These calculated values have been blurred a little, so none is exact

hafnon (hafnium silicate), La–P complex (La_Hf–P_Si) by approximate HSE (remark: La_Hf–P_Si(-4) has rearranged away from the named sites; some electrons of La_Hf–P_Si(-4) may be the host's own; La_Hf–P_Si(-4) may not be converged) → (2-/4-) thermodynamic transition level above the valence band edge 6.7 eV
GaN (gallium nitride), Cd–Li complex (Cd_Ga–Li_i) by approximate HSE → (1+/0) thermodynamic transition level above the valence band edge -0.25 eV
HfZrO4 (Pc), La on Zr's site next to Mg on Hf's site, an ordered alloy by approximate HSE (remark: the host may rearrange around La_Zr–Mg_Hf(+1); the host may rearrange around La_Zr–Mg_Hf(0)) → (1+/0) thermodynamic transition level above the valence band edge 0.84 eV
monoclinic hafnia, Nb–H complex (Nb_Hf–H_i) by approximate HSE → binding energy ((Nb_Hf-H_i)′ formed from Nb_Hf^{×} + H_i′, positive = bound) 0.33 eV
bulk 2H-molybdenum disulphide (P6_3/mmc), interstitial Na diffusion, q = +1 by approximate r²SCAN (remark: r2SCAN's barrier changed by -0.16 eV from the smaller supercell to the larger, so it may not be converged in the cell's size) → migration energy barrier Em parallel to the (0 0 1) plane 1.66 eV
MgO (magnesium oxide), Al–Ti complex (Al_Mg–Ti_Mg) by approximate HSE → binding energy ((Al_Mg-Ti_Mg)^{×} formed from Al_Mg^{•} + Ti_Mg^{×} + e⁻, positive = bound) 0.06 eV
cuprite copper(I) oxide (Pn-3m), interstitial Ag diffusion, q = 0, unpaired electrons: 1 by approximate r²SCAN (remark: The search reached its limit of time before it had tried every likely hop, so a lower path is likelier than usual; The lowest form's or the saddle's largest moves, in the smaller cell and then in HSE06, add up to over 0.8 Å, so HSE06's value is less sure) → ΔEm for 3D migration 0.67 eV
wurtzite AlN (P63mc), Mg on Al's site next to a vacancy of N by approximate HSE → (2+/1+) thermodynamic transition level above the valence band edge 1.38 eV
Si (silicon), As–Ge complex (As_Si–Ge_Si) by approximate HSE → binding energy (Fermi energy at mid-gap, positive = bound) -0.28 eV
Ge (germanium), S–Sb complex (S_Ge–Sb_Ge) by approximate HSE (remark: at or just beyond a band edge in HSE06) → (1+/1-) thermodynamic transition level above the valence band edge 0.89 eV
monoclinic zirconium dioxide (P2_1/c), interstitial K diffusion, q = +1 by approximate r²SCAN → migration barrier along [0 1 0] 2.58 eV
α-quartz silica (P3_221), Ge–S complex (Ge_Si–S_O) by approximate HSE → (1+/0) thermodynamic transition level above the valence band edge 1.41 eV
beta-Si3N4 (P63/m), Si on N's site next to interstitial O by approximate HSE (remark: Si_N–O_i can rearrange into a lower defect; the host may rearrange around O_i(-2)) → binding energy ((Si_N-O_i)′′′ formed from Si_N′ + O_i′′, positive = bound) 0.69 eV
hexagonal boron nitride, Be–Mg complex (Be_B–Mg_B) by approximate HSE (remark: the host may rearrange around Be_B–Mg_B(+1); Be_B–Mg_B(0) has rearranged away from the named sites) → (1+/0) thermodynamic transition level above the valence band edge -0.26 eV
ordered zinc-blende In0.5Ga0.5As (P-4m2), diffusion of the Te_As-Va_As complex, q = +2 by approximate r²SCAN (remark: The guest and the vacancy have formal charges of one sign, so they may repel, and be kept together only by the definition; In r2SCAN, at the highest saddle, a mostly filled level lies 0.22 eV above the host's conduction edge, so with that method's gap the defect may not hold this charge there) → migration energy barrier Em parallel to the (0 0 1) plane 2.16 eV
bixbyite indium(III) oxide (Ia-3), C–Zn complex (C_O–Zn_In) by approximate HSE (remark: C_O–Zn_In(+5) may not be converged; C_O(+6) may not be converged; the host may rearrange around Zn_In(+1)) → binding energy (Fermi level at the host's own trapped hole's level, positive = bound) 2.47 eV
rutile germania (P4_2/mnm), interstitial Au diffusion, q = +1 by approximate r²SCAN → migration barrier along [0 0 1] 0.11 eV
hexagonal lanthana, Y–vacancy complex (Y_La–Va_La) by approximate HSE (remark: the host may rearrange around Y_La–v_La(-1); the host may rearrange around v_La(-1)) → binding energy ((Y_La-Va_La)′ formed from Y_La^{×} + Va_La′, positive = bound) 0.54 eV
4H-silicon carbide, Cl–F complex (Cl_C–F_i) by approximate HSE → binding energy ((Cl_C-F_i)^{••} formed from Cl_C^{•••} + F_i′, positive = bound) 2.37 eV
GaAs (gallium arsenide), Si–vacancy complex (Si_As–Va_Ga) by approximate HSE (remark: Si_As–v_Ga(0) can rearrange into a lower defect; Si_As–v_Ga can rearrange into a lower defect; v_Ga can rearrange into a lower defect) → binding energy ((Si_As-Va_Ga)^{×} formed from Si_As′ + Va_Ga^{×} + h⁺, positive = bound) 1.11 eV
theta-aluminum oxide (C2/m), Ga–vacancy complex (Ga_Al–Va_Al) by approximate HSE (remark: Ga_Al–v_Al(-3) may not be converged; v_Al(-3) may not be converged) → binding energy (Fermi energy at the conduction band edge, positive = bound) 0.38 eV
Ga2O3 (C2/m), Co migration by the interstitial mechanism, β-phase, charge +3 by approximate HSE (remark: r2SCAN's barrier changed by -0.31 eV from the smaller supercell to the larger, so it may not be converged in the cell's size; At the highest saddle the closed shell isn't the lowest electronic state; If the spin changes on the way, to 4 unpaired electrons, the barrier in r2SCAN in the smaller cell could be as low as 1.05 eV; In r2SCAN, in the smaller cell, this record's own spin lies at only 0.96 eV at the highest saddle of the path with 4 unpaired electrons; If the spin changes on the way, to 2 unpaired electrons, the barrier in r2SCAN could be as low as 0.83 eV; If the spin changes on the way, to 2 unpaired electrons, the barrier in HSE06 could be as low as 0.78 eV; In r2SCAN, in the smaller cell, this record's own spin lies at only 0.80 eV at the highest saddle of the path with 2 unpaired electrons) → migration barrier along [0 1 0] 1.89 eV
tetragonal STO (I4/mcm), interstitial Ag diffusion, q = +2, unpaired electrons: 1 by approximate r²SCAN → ΔEm for 3D migration 2.06 eV
GaP (gallium phosphide), interstitial Ar diffusion, q = 0 by approximate r²SCAN → ΔEm for 3D migration 1.14 eV